A fitted model's guesses:

When HoNi3Te2 [No. 191] is calculated with ML-r²SCAN, the formation energy is -0.5 eV/atom.